Properties predicted by machine learning for known or invented materials:

Task: estimate the ML-r2SCAN result for amorphous Cu76Zr24 (remark: a learned potential made the glass).
Answer: mean coordination 12.0

Q: What does ML-r2SCAN+rVV10 give for beryllium diphosphide (BeP2) (I41/a, tetragonal)?
A: The vibrational free energy (100 K) is 73.1 meV/atom.

Q: What does ML-r2SCAN give for BaCa2Al3 (P-6)?
A: The mean sound speed is 3.05 km/s.

Q: What does ML-r2SCAN give for Y6CTe3 (P21/c, monoclinic)?
A: The states at Fermi level is 0.581 per eV per atom.

Task: estimate the ML-r2SCAN+rVV10 result for Mn2VSe4 (P-3m1, trigonal).
Answer: lead of parallel spins over the best other order -14 meV per magnetic atom

Task: estimate the ML-r2SCAN result for Cs4FrNa3F8 (P3, trigonal).
Answer: r2SCAN gap without the coupling 6.01 eV

Task: estimate the ML-r2SCAN+rVV10 result for the SrPdSb2(011) surface (Cmcm, orthorhombic).
Answer: tensile surface stress averaged over directions 0.98 N/m

Q: What does ML-r2SCAN give for Pt5Cu4Zn (P4/mmm, tetragonal)?
A: The interband ε2 (0.5 eV) is 59.